Learned estimates of DFT results.

| Compound | Space group | Functional | Formation energy per atom [eV atom⁻¹] |
|---|---|---|---|
| orthorhombic Ca₃GaAl | Cmcm | ML-DFT-r2SCAN | -0.27 |